Estimates, from a fitted model

# ML-estimated fundamental band gap [eV]
Mg3Sb0.58Bi1.42 is 0.15
EuTaN2O is 1.45
RbI0.95Br0.05O3 is 3.88
Ba2Al2WSe7 is 1.62
Cd0.3Ca0.7O is 4.14
Ba3.21Nd0.79Bi3 is 0.21
Zn0.01Ga0.99P0.98S0.02 is 2.26
Ba2Li3Re6Ni2O21 is 0.60